Fe(110) on Sn-ended CaSnO3(010) (orthorhombic perovskite structure) by ML-r2SCAN+rVV10 (remark: this method failed a lab check) → ideal work of separation (W_sep) 2.6 J/m²
Pd(001)–N-terminated antiperovskite-structured Ti3AlN(001) interface by ML-r2SCAN+rVV10 (remark: this method failed a lab check) → ideal work of separation (W_sep) 4.3 J/m²
Sr(111)–rock salt-structured ScN(001) interface by ML-r2SCAN+rVV10 (remark: this method failed a lab check) → ideal work of separation (W_sep) 0.8 J/m²
CoAl(110)–Pb-terminated tetragonal perovskite-structured PbTiO3(100) interface by ML-r2SCAN+rVV10 (remark: this method failed a lab check) → ideal work of separation (W_sep) 0.9 J/m²